Estimates, from a fitted model

Columns: ML-estimated highest optical phonon frequency [cm^-1]; ML-estimated total thermal conductivity [W m⁻¹ K⁻¹]
Ho2Si3O9 1097, 3.44
Pd$_{6}$S$_{5}$F$_{2}$ 467, 3.87
Rb$_{2}$TcBr$_{6}$ 247, 0.65
HgI$_{1.25}$Cl$_{0.75}$ 269, 0.413
RbTbP2O7 1190, 1.50
MgHoO3 648, 5.1
Mn$_{4}$V$_{2}$NiO$_{10}$ 834, 2.80
Al$_{0.12}$Ga$_{0.38}$In$_{0.5}$P$_{0.8}$Sb$_{0.2}$ 409, 4.52
YC$_{5}$O$_{8}$ 2077, 4.18
Ba$_{2}$ScGaO$_{5}$ 744, 2.30
Y$_{10}$Ni$_{0.5}$Sn$_{3.5}$ [No. 194] 195, 1.18
BaFe2N2 615, 4.79
N$_{2}$Ni(WO$_{4}$)$_{2}$ 1318, 2.44
K$_{2}$Na$_{2}$Hg$_{3}$S$_{5}$ 326, 0.66
Pr$_{0.098}$Al$_{0.392}$Sm$_{0.21}$Ca$_{0.3}$CoO$_{3}$ 731, 4.19
K4FeGe3Pb2O11 803, 1.33
HoSbS [No. 129] 270, 15.2
NiGa$_{2}$Se$_{4}$ 309, 3.68
Cu(SbP2)2 396, 3.35
BaCa$_{2}$Sb$_{2}$ 186, 2.88
Mg$_{3}$Si$_{2}$Te$_{6}$ 472, 1.94
NdGeS$_{3}$ 400, 1.05
Pt3C0.1B0.9 656, 22.5
V2CdS4 408, 3.34